Approximate values from a learned model (not calculations).

| formula | symmetry | theory | remark | result |
|---|---|---|---|---|
| Ni(001) on C(001) (diamond structure) | - | ML-r²SCAN+rVV10 with HSE06 band edges | - | Schottky barrier Φn 4.38 eV |
| Ni(110) (Fm-3m) on a CaPtO3(110) (Cmcm) substrate | - | ML-r²SCAN+rVV10 | this method failed a lab check | separation work 3.37 J/m2 |
| Tl2LiBa3F12 | R-3 | ML-r2SCAN meta-GGA | - | effective mass of holes 12.7 m_e |
| triclinic CdZrO3 | P-1 | ML-HSE06 hybrid DFT | - | formation energy -2.53 eV atom⁻¹ |
| monoclinic MgCo2V2O8 | C2/m | ML-r²SCAN+U | - | effective mass of holes 4.7 m_e |
| orthorhombic Ag2HfGeO5 | P212121 | ML-r2SCAN meta-GGA | - | predicted electronic band gap 1.47 eV |
| Y solute in Ti at 650 K | - | ML-r2SCAN meta-GGA | - | GB segregation free energy -0.26 eV |
| Sc2InFeNi4 | P3m1 | ML-r2SCAN meta-GGA | - | predicted electronic band gap 0.00 eV |